Estimates from a network trained on simulations (not first-principles results)

Ir(001) in contact with TeO$_2$(101)
functional: ML-r²SCAN+rVV10 with HSE06 band edges
Schottky barrier Φ$_n$: 2.1 eV

Au(111) in contact with BeO(11$\bar{2}$0)
functional: ML-r²SCAN+rVV10 with HSE06 band edges
Schottky barrier Φ$_n$: 5.7 eV